* ordered Sr$_{1.75}$Ca$_{0.25}$SbAu$_2$ (space group Cmmm): ML-r2SCAN+rVV10 lowest principal unscreened plasma frequency 1.08 eV
* AlSr$_2$AuCa (space group Imm2): ML-r²SCAN largest principal plasma frequency 4.20 eV